Compound, Space group, Case, Method, Remark, Result
Sr2PtIn2Si3, P-6m2, (11-20) surface, ML-r2SCAN, -, surface energy 0.8 J m⁻²
amorphous Zn46In36Si18 oxide, -, -, ML-r2SCAN, a learned potential made the glass, zero-frequency dielectric constant 12
"orthorhombic Zn2SnO4(011) [spinel (111)] covered by cubic Mg3NF3(100), lattice match 4", -, -, ML-r²SCAN+rVV10 with HSE06 band edges, -, valence band offset Ev(Mg3NF3) − Ev(Zn2SnO4) 0.5 eV
ScMgZr6, Amm2, -, ML-r2SCAN, -, G 40 GPa
Au(001)/Ti-terminated Mn5Si3-type Ti5Si3(0001), -, -, ML-r²SCAN+rVV10, this method failed a lab check, interfacial cleavage energy 3.5 J m⁻²
Na4ScSbO6, C2, -, ML-r2SCAN, -, mh* 8 mₑ
CaNiVO(PO4)2, Pnma, -, ML-r²SCAN+U and HSE06, -, static εr 9
rhombohedral RbPrSe2(0001) covered by orthorhombic Bi2TeO6(110), -, -, ML-r²SCAN+rVV10 with HSE06 band edges, 4f levels left out, valence band offset Ev(Bi2TeO6) − Ev(RbPrSe2) -2.3 eV
MgAg2Au5, I4/mmm, (105) surface, ML-r2SCAN, -, work function Φ 4.7 eV
monoclinic Pd7Se2(001)/orthorhombic Ag3AsS4(010) Schottky contact, -, -, ML-r²SCAN+rVV10 with HSE06 band edges, this method failed a lab check, Schottky barrier Φn 0.6 eV
Sr3Ca3Cr10Ga2, P4/nmm, -, ML-r²SCAN+rVV10, -, formation enthalpy 0.0 eV/atom
AgCd3InSe5, P1, -, ML-r2SCAN, -, static εr 11
KLi3Al4Se6, C2/m, Se-on-Al antisite defect (Se_Al), ML-HSE06, further charges may be stable, (-1/0) CTL above the VBM 1.0 eV
Ca4PaFeN5, R-3c, -, ML-r2SCAN, -, me* 3 mₑ
Ge21Ti12.3O66.7 glass, -, -, ML-r²SCAN+rVV10, a learned potential made the glass, E-modulus 60 GPa
CoHf2O5, Cc, -, ML-r²SCAN+U, -, me* 16 mₑ